Calculated results with some random noise added

Calculations on F on O's site next to In on Hf's site in baddeleyite-type HfO2 with approximate HSE06 yield a binding energy (positive if they attract) (F_O(+1) + In_Hf(-1) → F_O–In_Hf(0)) of 0.9 eV.